# Output of a DFT surrogate for real and hypothetical materials

Crystal & Space group & Case & Theory & Remark & Result \\
\hline
amorphous Ga₁₈Sb₅₉Si₁₇Zr₆ & - & - & ML-r²SCAN+rVV10 & a learned potential made the glass & mass per unit volume 5.6 g/cc \\
tetragonal BaSr₄O₅ & I4/m, tetragonal & (001) surface & ML-r2SCAN & - & E_vac − E_VBM 3.6 eV \\
hexagonal Y₆NiSn₂ & P-62m, hexagonal & (30-32) surface & ML-r2SCAN & - & E_vac − E_F 3.3 eV \\
orthorhombic Mn₂Ni & Cmcm, orthorhombic & (151) surface & ML-r2SCAN & - & surface energy 1.9 J/m^2 \\
monoclinic K₂Li₂HfS₄ & C2/m, monoclinic & - & ML-HSE06 & - & electronic contribution to the dielectric constant 4.5 \\
In₀.₁₂₅Al₀.₈₁₂₅Ga₀.₀₆₂₅As₀.₆₈₇₅P₀.₃₁₂₅–AlAs heterointerface, (001) orientation, at the in-plane lattice constant of GaAs₀.₃₁₂₅P₀.₆₈₇₅ & - & - & ML-HSE06 + spin-orbit coupling & this method failed a lab check & VBO (In₀.₁₂₅Al₀.₈₁₂₅Ga₀.₀₆₂₅As₀.₆₈₇₅P₀.₃₁₂₅ − AlAs) 0.0 eV \\
triclinic In₇GeV₈O₂₈ & P1, triclinic & - & ML-r²SCAN+U+rVV10 & - & shear modulus 44 GPa \\
tetragonal SrCaO(O₂) & P4/nmm, tetragonal & - & ML-r2SCAN & - & shear modulus 52 GPa \\